Rough figures, taken from calculations and perturbed at random.

When the Hf–Zn complex (Hf_Al–Zn_Al) in wurtzite AlN is treated with approximate r²SCAN, the lowest total energy found for defects 4.37 Å apart minus that of the nearest pair in the 0 charge state is about 0.27 eV.
With approximate r²SCAN, the 3D migration energy barrier Em for interstitial B (Bᵢ) diffusion in fcc Pt is 1.29 eV.
Question: For the Hf₂Ga₃–BeTe(110) interface (remark: this method failed its lab check), what is the φBn in approximate r2SCAN with HSE06 band edges? Answer: 1.91 eV.
Using approximate r²SCAN, we find that the E(+/0) - E_VBM for the Ca–F complex (Ca_Al–F_O) in sapphire (Al₂O₃) is about 0.58 eV.
The approximate r2SCAN with HSE06 band edges prediction for the φBn of VIr3 on InAlAs2(110) (remark: this method failed its lab check) is about 0.4 eV.
For reference, the approximate r²SCAN segregation energy per defect for a Σ13(510) grain boundary in Mo with a vacancy at the tight site is -3.13 eV.
When a vertical BiOCl/GaSe heterostructure of monolayers (remark: this method failed a lab check: barrier for holes) is treated with approximate r2SCAN+rVV10 with HSE06 band edges, the valence band offset Ev(GaSe) − Ev(BiOCl) is about 2.01 eV.
Note on a Zn₀.₈₁₂₅Cd₀.₁₈₇₅S/ZnS₀.₅Se₀.₅ heterostructure, (001) orientation, at the in-plane lattice constant of Zn₀.₆₈₇₅Mg₀.₃₁₂₅S: conduction band offset Ec(ZnS₀.₅Se₀.₅) − Ec(Zn₀.₈₁₂₅Cd₀.₁₈₇₅S) with approximate HSE06 + spin-orbit coupling is about 0.1 eV.
For Ti3SiC2 on Si(110) (remark: this method failed its lab check), approximate r2SCAN with HSE06 band edges gives the φBn as 0.56 eV.
Method: approximate HSE06; property: pair binding energy (Fermi level at the host's own trapped hole's level, isolated defects minus complex); structure: the O–O complex (Oᵢ–Oᵢ) in beta-Ga₂O₃; value: -0.40 eV.
The value we adopt for the approximate r²SCAN E(0/-) - E_VBM of the Ta–vacancy complex (Ta_Hf–v_Zr) in ordered Hf₀.₅Zr₀.₅O₂ (Pc, no. 7, an ordered alloy) (remark: the host may rearrange around Ta_Hf–v_Zr(0); Ta_Hf–v_Zr can rearrange into a lower defect) is about 0.79 eV.
In the case of the Al–Si complex (Al_Zn–Si_Ga) in InGaZnO₄ (P2/m, no. 10, an ordered alloy), the pair binding energy (neutral defects, isolated defects minus complex) from approximate HSE06 is -0.14 eV.
In approximate r²SCAN, the migration barrier within the (0 0 1) plane associated with interstitial K (Kᵢ) diffusion in wurtzite BeO (q = +1) is 1.38 eV.
For Ta₂C(0001) [P3̄m1] on top of CdS(111)A [F4̄3m] (remark: this method failed a lab check: a barrier's change between two metals on one substrate), approximate r2SCAN+rVV10 with HSE06 band edges gives the φBn as 0.20 eV.
